Surrogate-model predictions

{"formula": "4H-SiC", "sg": "P63mc", "case": "C on Si's site next to interstitial Co", "xc": "estimated DFT-HSE06", "remark": "shallow levels aren't counted", "transition level above valence band (0/-1) [eV]": 2.98}
{"formula": "beta-Ga2O3", "sg": "C2/m", "case": "defect pair of a vanadium interstitial defect and Li at the Ga position", "xc": "surrogate DFT-HSE06", "binding energy (positive if they attract) (Li_Ga(-2) + vanadium_i(+3) → Li_Ga–vanadium_i(+1)) [eV]": 3.68}
{"formula": "Si3N4", "sg": "P6_3/m", "case": "vacancy-mediated C diffusion on the N sublattice, β-phase, neutral", "xc": "ML-DFT-r2SCAN", "migration barrier [eV]": 5.07}
{"formula": "theta-Al2O3", "case": "H_{i}–Re_{Al}", "xc": "ML-estimated DFT-HSE06", "remark": "shallow levels aren't counted", "transition level above valence band (+1/0) [eV]": 3.61}
{"formula": "HfZrO4", "sg": "Pc", "case": "Li on Zr's site next to a vacancy of Zr, an ordered alloy", "xc": "ML-estimated DFT-HSE06", "binding energy (positive if they attract) (Li_Zr(-1) + v_Zr(-1) → Li_Zr–v_Zr(-2)) [eV]": 1.37}
{"formula": "ZnO", "case": "In_{Zn}–C_{O}", "xc": "estimated DFT-HSE06", "binding energy (positive if they attract) (between neutral defects) [eV]": 1.47}
{"formula": "monoclinic HfO2", "sg": "P2_1/c", "case": "Fe_{i}–F_{i}", "xc": "ML-estimated DFT-HSE06", "binding energy (positive if they attract) (F_i(-1) + Fe_i(0) → F_i–Fe_i(-1)) [eV]": 0.31}
{"formula": "monoclinic ZrO2", "sg": "P2_1/c", "case": "Na_{Zr}–Ge_{Zr}", "xc": "estimated DFT-HSE06", "binding energy (positive if they attract) (Ge_Zr(0) + Na_Zr(-3) → Ge_Zr–Na_Zr(-3)) [eV]": 0.54}
{"formula": "GeO2", "sg": "P3_121", "case": "vacancy-mediated C diffusion on the O sublattice, α-quartz, -2 charge state", "xc": "ML-estimated DFT-r2SCAN", "migration barrier [eV]": 3.42}
{"formula": "GaN", "case": "Fe_{i}–C_{N}", "xc": "surrogate DFT-HSE06", "binding energy (positive if they attract) (Fermi level at mid-gap) [eV]": 1.2}
{"formula": "cubic diamond (C)", "case": "Cl_{i}–Si_{C}", "xc": "ML-estimated DFT-HSE06", "binding energy (positive if they attract) (between neutral defects) [eV]": 0.23}
{"formula": "GaAs", "case": "defect pair of a vanadium interstitial defect and Si at the Ga position", "xc": "ML-DFT-HSE06", "binding energy (positive if they attract) (Si_Ga(+1) + vanadium_i(+1) → Si_Ga–vanadium_i(+2)) [eV]": -0.21}
{"formula": "Si", "case": "H_{i}–Cr_{i}", "xc": "surrogate DFT-HSE06", "binding energy (positive if they attract) (Fermi level at the conduction band's bottom) [eV]": 1.61}
{"formula": "AlN", "case": "Mn_{Al}–Fe_{Al}", "xc": "ML-estimated DFT-HSE06", "remark": "shallow levels aren't counted", "transition level above valence band (+1/0) [eV]": 1.31}
{"formula": "h-BN", "case": "pair made of a B-on-N antisite and Zn incorporated on the B sublattice", "xc": "ML-DFT-HSE06", "remark": "shallow levels aren't counted", "transition level above valence band (+2/+1) [eV]": 1.23}
{"formula": "low quartz (SiO2)", "case": "Na_{i}–P_{Si}", "xc": "ML-predicted DFT-HSE06", "binding energy (positive if they attract) (P_Si(-1) + Na_i(-1) → P_Si–Na_i(-2)) [eV]": 0.53}
{"formula": "rhombohedral LaAlO3", "sg": "R-3c", "case": "P on Al's site next to Si on La's site", "xc": "ML-DFT-HSE06", "binding energy (positive if they attract) (P_Al(0) + Si_La(-1) → P_Al–Si_La(-1)) [eV]": 1.16}
{"formula": "hexagonal La2O3", "sg": "P-3m1", "case": "defect pair of a vanadium interstitial defect and As at the La position", "xc": "ML-predicted DFT-HSE06", "binding energy (positive if they attract) (As_La(-2) + vanadium_i(-1) → As_La–vanadium_i(-3)) [eV]": 2.51}
{"formula": "molybdenite (MoS2)", "sg": "P6_3/mmc", "case": "Cl_{i}–v_{S}", "xc": "estimated DFT-HSE06", "remark": "shallow levels aren't counted", "transition level above valence band (+1/0) [eV]": 0.15}